Approximate values: calculated results with some random noise added.

The approximate r²SCAN+rVV10 with HSE06 band edges number for the conduction band offset ΔEc (positive if lower in MoSSe) of BiOCl on MoSSe is about -1.5 eV.
We consider PtTeSe/WSe₂ bilayer, for which the approximate r²SCAN+rVV10 with HSE06 band edges conduction band offset ΔEc (positive if lower in WSe₂) is about -0.85 eV.
Modelling WTeSe on MoSeS with approximate r²SCAN+rVV10 with HSE06 band edges, one finds that the conduction band offset ΔEc (positive if lower in MoSeS) is 0.02 eV.
For HfSSe/Bi₂Te₂S bilayer, approximate r²SCAN+rVV10 with HSE06 band edges gives the conduction band offset ΔEc (positive if lower in Bi₂Te₂S) as 0.14 eV.
Result for W₀.₂₅Mo₀.₇₅S₂/SiH bilayer, approximate r²SCAN+rVV10 with HSE06 band edges level, conduction band offset ΔEc (positive if lower in SiH): about -1.44 eV.
